Formula & Symmetry & Method & Elastic constant (C12) [GPa] \\
\hline
C$_{8}$H$_{7}$Br$_{2}$NO & P2$_{1}$/c, #14 & ML-r²SCAN & 9 \\
AsMn$_{3}$Sc$_{4}$ & I4/mmm, #139 & ML-r²SCAN & 28 \\
AlBa$_{2}$In$_{4}$Zn$_{3}$ & P$\bar{4}$m2, #115 & ML-r²SCAN & 23 \\
Ga$_{3}$Te$_{3}$U$_{10}$ & P$\bar{6}$2m, #189 & ML-r²SCAN & 48 \\
CrSi$_{2}$W$_{2}$ & P4/mbm, #127 & ML-r²SCAN & 157 \\
Ca$_{6}$NOTi$_{2}$ & Fm$\bar{3}$m, #225 & ML-r²SCAN & 35 \\
CeCuS$_{2}$ & Pnma, #62 & ML-r²SCAN & 49 \\
GeHf$_{5}$Sn$_{4}$ & P4/mmm, #123 & ML-r²SCAN & 72 \\
Ca3SrSn2 & Ibam & ML-r²SCAN & 19 \\
Ga$_{3}$Mn$_{3}$Si$_{2}$Sn & P$\bar{6}$2m, #189 & ML-r²SCAN & 57 \\
CoGdKO$_{6}$W & P2$_{1}$, #4 & ML-r²SCAN+U & 97 \\
Al$_{6}$BaSn & P4/mmm, #123 & ML-r²SCAN & 40 \\
Co$_{12}$Fe$_{10}$Hf$_{21}$Mo$_{2}$ & I4/mmm, #139 & ML-r²SCAN & 93 \\
AgRhZn$_{3}$ & P2$_{1}$/m, #11 & ML-r²SCAN & 106 \\
Al$_{4}$Hf$_{4}$Si$_{7}$ & I4/mmm, #139 & ML-r²SCAN & 88 \\
AlAuGa$_{2}$Sr & I$\bar{4}$m2, #119 & ML-r²SCAN & 30 \\
La4Cu6ZnS10 & P-1 & ML-r²SCAN & 53 \\
AuBaGeNaS$_{4}$ & C2, #5 & ML-r²SCAN+rVV10 and r²SCAN & 23 \\
Cd$_{2}$MoSc$_{6}$ & P$\bar{6}$2m, #189 & ML-r²SCAN & 52 \\
CrCsS$_{7}$V$_{2}$ & P2/c, #13 & ML-r²SCAN+U & 14 \\
RbGe3TaO9 & P-6c2 & ML-r²SCAN & 48 \\
LaPRh$_{2}$Sb & P4/nmm, #129 & ML-r²SCAN & 94 \\
DyCo4Si & F-43m & ML-r²SCAN & 148 \\
Po$_{2}$Se$_{3}$Sn$_{4}$ & C2/m, #12 & ML-r²SCAN+rVV10 & 28 \\
C$_{10}$H$_{18}$TeO$_{5}$ & P$\bar{1}$, #2 & ML-r²SCAN+rVV10 & 6 \\
Sr2CuFeO3Se & P4/nmm & ML-r²SCAN & 79 \\
GaGeNbSn$_{2}$Ti & C2, #5 & ML-r²SCAN & 65 \\
Mg4RhSc3 & P4/mmm & ML-r²SCAN & 29 \\
Na3Sc2SbTe6 & C2/m & ML-r²SCAN+rVV10 & 20 \\
BaMnS$_{5}$Y$_{2}$ & I4/mcm, #140 & ML-r²SCAN & 43 \\
CaIn$_{2}$Ni$_{2}$ & C2/m, #12 & ML-r²SCAN & 56 \\
Rh2UTeO8 & F-43m, cubic & ML-r²SCAN & 114 \\